# Estimates from a network trained on simulations for known or invented materials (not calculations)

When a-La2Sr2O5/Si is calculated with ML-r²SCAN with hybrid band edges (remark: a learned potential made the glass; this method failed a lab check), the conduction band step from Si to La2Sr2O5 is 1.22 eV. When a-SiO2/InGaAs2 is calculated with ML-r²SCAN with hybrid band edges (remark: a learned potential made the glass; this method failed a lab check), the conduction band step from InGaAs2 to SiO2 is 4.61 eV. We ran ML-r²SCAN with hybrid band edges on a-Si0.9Sc0.1O1.95/WSe2 monolayer (remark: a learned potential made the glass; this method failed a lab check) and found that its conduction band step from WSe2 to Si0.9Sc0.1O1.95 is 2.28 eV. We ran ML-r²SCAN with hybrid band edges on a-Ba0.9Sm0.1O1.05/4H-SiC (remark: a learned potential made the glass; this method failed a lab check; 4f levels left out) and found that its conduction band step from 4H-SiC to Ba0.9Sm0.1O1.05 is -0.54 eV. When amorphous Si0.6Sc0.4O1.8 on Ga2AsSb is calculated with ML-r²SCAN with hybrid band edges (remark: a learned potential made the glass; this method failed a lab check), the conduction band step from Ga2AsSb to Si0.6Sc0.4O1.8 is 3.43 eV. When a-N0.8Sc0.2O2.3/WSe2 monolayer is calculated with ML-r²SCAN with hybrid band edges (remark: a learned potential made the glass; this method failed a lab check), the conduction band step from WSe2 to N0.8Sc0.2O2.3 is 0.73 eV. When a-As2O5/GaN is calculated with ML-r²SCAN with hybrid band edges (remark: a learned potential made the glass; this method failed a lab check), the conduction band step from GaN to As2O5 is 1.28 eV. When a-N0.8Be0.2O2.2/MoS2 monolayer is calculated with ML-r²SCAN with hybrid band edges (remark: a learned potential made the glass; this method failed a lab check), the conduction band step from MoS2 to N0.8Be0.2O2.2 is 1.72 eV. We ran ML-r²SCAN with hybrid band edges on a-Y0.6Si0.4Te1.7/GaN (remark: a learned potential made the glass; this method failed a lab check) and found that its conduction band step from GaN to Y0.6Si0.4Te1.7 is 1.09 eV. We ran ML-r²SCAN with hybrid band edges on a-LuO0.91N0.39/Ge (remark: a learned potential made the glass; this method failed a lab check) and found that its conduction band step from Ge to Lu1O0.91N0.39 is 1.91 eV. We ran ML-r²SCAN with hybrid band edges on a-Si0.7Mg0.3O1.03P0.44/MoS2 monolayer (remark: a learned potential made the glass; this method failed a lab check) and found that its conduction band step from MoS2 to Si0.7Mg0.3O1.03P0.44 is 2.57 eV. We ran ML-r²SCAN with hybrid band edges on a-Al0.9P0.1O1.6/WSe2 monolayer (remark: a learned potential made the glass; this method failed a lab check) and found that its conduction band step from WSe2 to Al0.9P0.1O1.6 is 1.44 eV. When a-Al2Sr2O5/Ge is calculated with ML-r²SCAN with hybrid band edges (remark: a learned potential made the glass; this method failed a lab check), the conduction band step from Ge to Al2Sr2O5 is 2.59 eV. When a-P2Zr2O9/WSe2 monolayer is calculated with ML-r²SCAN with hybrid band edges (remark: a learned potential made the glass; this method failed a lab check), the conduction band step from WSe2 to P2Zr2O9 is 1.27 eV. We ran ML-r²SCAN with hybrid band edges on a-Hf0.9Sc0.1O1.95/4H-SiC (remark: a learned potential made the glass; this method failed a lab check) and found that its conduction band step from 4H-SiC to Hf0.9Sc0.1O1.95 is 0.86 eV. We ran ML-r²SCAN with hybrid band edges on a-AlTaO4/SiGe3 (remark: a learned potential made the glass; this method failed a lab check) and found that its conduction band step from SiGe3 to AlTaO4 is 1.71 eV. When a-Si2Y2O7/SiGe3 is calculated with ML-r²SCAN with hybrid band edges (remark: a learned potential made the glass; this method failed a lab check), the conduction band step from SiGe3 to Si2Y2O7 is 3.01 eV. When amorphous Zr0.7Si0.3O1.71N0.19 on Si is calculated with ML-r²SCAN with hybrid band edges (remark: a learned potential made the glass; this method failed a lab check), the conduction band step from Si to Zr0.7Si0.3O1.71N0.19 is 1.24 eV. We ran ML-r²SCAN with hybrid band edges on a-Al0.6P0.4O1.9/4H-SiC (remark: a learned potential made the glass; this method failed a lab check) and found that its conduction band step from 4H-SiC to Al0.6P0.4O1.9 is 2.56 eV. We ran ML-r²SCAN with hybrid band edges on a-NbO1.82N0.45/InP (remark: a learned potential made the glass; this method failed a lab check) and found that its conduction band step from InP to Nb1O1.82N0.45 is 0.96 eV. We ran ML-r²SCAN with hybrid band edges on a-Y0.9Al0.1O1.5/GaN (remark: a learned potential made the glass; this method failed a lab check) and found that its conduction band step from GaN to Y0.9Al0.1O1.5 is 1.49 eV. We ran ML-r²SCAN with hybrid band edges on a-Ta0.8La0.2O2.3/InGaAs2 (remark: a learned potential made the glass; this method failed a lab check) and found that its conduction band step from InGaAs2 to Ta0.8La0.2O2.3 is 2.26 eV. When a-Pr0.8Mg0.2O1.4/4H-SiC is calculated with ML-r²SCAN with hybrid band edges (remark: a learned potential made the glass; this method failed a lab check; 4f levels left out), the conduction band step from 4H-SiC to Pr0.8Mg0.2O1.4 is -0.07 eV. When amorphous Al0.8In0.2O1.5 on monolayer WS2 is calculated with ML-r²SCAN with hybrid band edges (remark: a learned potential made the glass; this method failed a lab check), the conduction band step from WS2 to Al0.8In0.2O1.5 is 0.58 eV. When a-Ge0.8Hf0.2O1.2/GaN is calculated with ML-r²SCAN with hybrid band edges (remark: a learned potential made the glass; this method failed a lab check), the conduction band step from GaN to Ge0.8Hf0.2O1.2 is 1.17 eV. We ran ML-r²SCAN with hybrid band edges on a-HfO2/Ga2AsSb (remark: a learned potential made the glass; this method failed a lab check) and found that its conduction band step from Ga2AsSb to HfO2 is 2.53 eV. When a-Al0.9Mg0.1O1.45/InAlAs2 is calculated with ML-r²SCAN with hybrid band edges (remark: a learned potential made the glass; this method failed a lab check), the conduction band step from InAlAs2 to Al0.9Mg0.1O1.45 is 1.82 eV. We ran ML-r²SCAN with hybrid band edges on a-Hf0.6La0.4O1.8/MoS2 monolayer (remark: a learned potential made the glass; this method failed a lab check) and found that its conduction band step from MoS2 to Hf0.6La0.4O1.8 is 3.27 eV. When amorphous In0.6Si0.4O1.7 on 4H-SiC is calculated with ML-r²SCAN with hybrid band edges (remark: a learned potential made the glass; this method failed a lab check), the conduction band step from 4H-SiC to In0.6Si0.4O1.7 is -1.14 eV. We ran ML-r²SCAN with hybrid band edges on a-Zr0.6Nb0.4O2.2/4H-SiC (remark: a learned potential made the glass; this method failed a lab check) and found that its conduction band step from 4H-SiC to Zr0.6Nb0.4O2.2 is -0.10 eV. When a-Ga0.6Si0.4O1.03N0.44/GaN is calculated with ML-r²SCAN with hybrid band edges (remark: a learned potential made the glass; this method failed a lab check), the conduction band step from GaN to Ga0.6Si0.4O1.03N0.44 is 1.39 eV. We ran ML-r²SCAN with hybrid band edges on a-Hf0.6Ta0.4O2.2/Ge (remark: a learned potential made the glass; this method failed a lab check) and found that its conduction band step from Ge to Hf0.6Ta0.4O2.2 is 2.17 eV.